A fitted model's guesses for known or invented materials (not simulated directly):

At the ML-HSE06 level, Cs3CeF7 (Fdd2, No. 43) shows an estimated band gap of 5.07 eV. At the ML-GW (G0W0 from r2SCAN) level, Sn3O2Te2 (C2/m, No. 12) shows an estimated band gap of 0.94 eV. According to ML-HSE06, BaZn2Li2Sn2 (R-3m, No. 166) has an estimated band gap of 0.00 eV. At the ML-HSE06 level, BaSnSb2S6 (Cc, No. 9) shows an estimated band gap of 2.25 eV. At the ML-HSE06 level, NdHfNbO6 (Pna21, No. 33) (remark: 4f levels left out) shows an estimated band gap of 5.18 eV. According to ML-GW (G0W0 from r2SCAN), CuAlGeTe4 (I-4, No. 82) has an estimated band gap of 0.80 eV. According to ML-HSE06, MgPd14Pt (P4/mmm, No. 123) has an estimated band gap of 0.00 eV. According to ML-HSE06, YGaTe2 (R3m, No. 160) has an estimated band gap of 0.37 eV.